Neural-network predictions for materials that may not exist.

With ML-r²SCAN+rVV10, we obtain for the Sb(0001)–Sr-terminated orthorhombic perovskite-type SrZrO3(101) interface (remark: this method failed a lab check) a work of separation of 0.36 J/m². With ML-r²SCAN+rVV10, we obtain for the In(101)–orthorhombic perovskite-type CaTiO3(001) interface (remark: this method failed a lab check) a work of separation of 0.60 J/m².